Surrogate-model predictions

* HfZrO4 [Pc], B on Zr's site next to Ca on Zr's site, an ordered alloy: estimated HSE06 (remark: shallow levels aren't counted) charge-state transition level (-/3-) under the CBM 3.8 eV